Estimated by a model fitted to DFT

{"compound": "LaCuO3 (11-20)/HfMo2 (110)", "method": "surrogate r2SCAN+rVV10", "work of separation [J/m²]": 6.46}
{"compound": "MgSiAs2 (101)/ZnSe (110)", "method": "surrogate r2SCAN+rVV10", "work of separation [J/m²]": 0.73}
{"compound": "P4/mmm TaRu(110) on R-3m RbLuO2(10-14)", "method": "surrogate r2SCAN+rVV10", "remark": "this method failed a lab check: work of separation", "work of separation [J/m²]": 1.52}
{"compound": "Be (0001)/NbP (001)", "method": "surrogate r2SCAN+rVV10", "work of separation [J/m²]": 4.07}
{"compound": "Mg (0001)/B13C2 (01-12)", "method": "surrogate r2SCAN+rVV10", "work of separation [J/m²]": 2.74}
{"compound": "delafossite-type PdCoO2 (01−12)–NiAl (110) interface", "method": "surrogate r2SCAN+rVV10", "remark": "this method has passed no lab check, and failed one on pairs that react", "work of separation [J/m²]": 2.38}
{"compound": "Cu (100)/TaIr3 (100)", "method": "surrogate r2SCAN+rVV10", "work of separation [J/m²]": 4.26}
{"compound": "antifluorite-type Li2O (111)–V (110) interface", "method": "surrogate r2SCAN+rVV10", "remark": "this method failed a lab check: a work of adhesion's change between two substrates", "work of separation [J/m²]": 0.75}
{"compound": "rhombohedral Al2O3 (0001)/BaGeF6 (11-20)", "method": "surrogate r2SCAN+rVV10", "work of separation [J/m²]": 0.81}
{"compound": "Pd16S7 (110)/RbCaF3 (110)", "method": "surrogate r2SCAN+rVV10", "remark": "this method failed a lab check: work of separation", "work of separation [J/m²]": 0.78}
{"compound": "Pm-3m SrHg(110) on Fd-3m MgAl2O4(110)", "method": "surrogate r2SCAN+rVV10", "remark": "this method failed a lab check: work of separation", "work of separation [J/m²]": 1.17}
{"compound": "YSe (100)/TbTe (100)", "method": "surrogate r2SCAN+rVV10", "work of separation [J/m²]": 0.59}
{"compound": "orthorhombic perovskite-type NaTaO3 (001)–La (001) interface", "method": "surrogate r2SCAN+rVV10", "remark": "this method failed a lab check: a work of adhesion's change between two substrates", "work of separation [J/m²]": 1.4}
{"compound": "I4/mmm NbGa3(001) on Pnna GeAsSe(001)", "method": "surrogate r2SCAN+rVV10", "remark": "this method failed a lab check: work of separation", "work of separation [J/m²]": 1.05}
{"compound": "TmAu (100)/Po (100)", "method": "surrogate r2SCAN+rVV10", "work of separation [J/m²]": 2.25}
{"compound": "V3Sb (110)/LaYO3 (001)", "method": "surrogate r2SCAN+rVV10", "remark": "this method failed a lab check: work of separation", "work of separation [J/m²]": 2.45}